Crystal; Method; Remark; Young's modulus (Y) [GPa]
amorphous iron-cobalt-niobium-boron alloy (48 at.% Fe, 21 at.% Co, 11 at.% Nb and 20 at.% B); ML-r2SCAN; "a learned potential made the glass; the modulus is about 15% above a fully relaxed glass's"; 174
a-Sn-Al-In-O (cation ratio Sn:Al:In = 50:46:4); ML-r²SCAN+rVV10; a learned potential made the glass; 148
amorphous Si54Ca36Al10 oxynitride with 70% N; ML-r²SCAN+rVV10; a learned potential made the glass; 137
amorphous Co56P29B15; ML-r2SCAN; "a learned potential made the glass; the modulus is about 15% above a fully relaxed glass's"; 177
amorphous germanium-silicon-selenium (30 at.% Ge, 37 at.% Si and 33 at.% Se); ML-r²SCAN+rVV10; a learned potential made the glass; 56
amorphous Si95Al5 oxynitride with 76% N; ML-r²SCAN+rVV10; a learned potential made the glass; 219
a-Si26.3Mg8.8P1.5O60.3N3.2; ML-r²SCAN+rVV10; a learned potential made the glass; 81
amorphous In68Sn17Si11Hf4 oxide; ML-r²SCAN+rVV10; a learned potential made the glass; 108